According to ML-r2SCAN, amorphous Si-Ti-O-N (cation ratio Si:Ti = 61:39, N/(N+O) = 0.5) (remark: a learned potential made the glass) has a low-frequency dielectric constant of 13.0. According to an ML model of a dielectric-dependent hybrid with spin–orbit coupling, PbTiO3/Ba0.5Pb0.5TiO3 on KNbO3(001) (remark: this method failed a lab check) has a CBM of Ba₀.₅Pb₀.₅TiO₃ relative to PbTiO₃ of -0.05 eV. At the ML-r2SCAN+rVV10 level, monoclinic C₇H₇ClO (C2/c) shows a K0 of 12.6 GPa. At the ML-r2SCAN with HSE06 band edges level, Sn on Ge's site in Mg2Ge (Fm-3m) (remark: further charges may be stable) shows an ε(0/-) − Ev of 0.85 eV. According to ML-r2SCAN+rVV10 with HSE06 band edges, a vacant magnesium site (VMg) in monoclinic Ag₂MgSiTeSe₃ (Cm) (in the growth that favours it most) (remark: further charges may be stable) has a defect formation enthalpy with the Fermi energy at midgap of 0.35 eV. According to ML-r2SCAN+U on a learned potential's paths, vacancy-mediated strontium self-diffusion in rhombohedral SrMgSn₂O₆ (strontium magnesium tin oxide) (R3̄) (ion charge: 3, path: the easiest) has an Em of 2.22 eV. According to ML-r2SCAN, amorphous Ge–As–Se (45 at.% Ge, 4 at.% As and 51 at.% Se) (remark: a learned potential made the glass) has a low-frequency dielectric constant of 18.0. According to ML-r2SCAN+rVV10, a (21̄2) slab of triclinic Ag₂ZrSe₃ (silver zirconium selenide) (P1) has an ionization potential (IP) of 5.72 eV.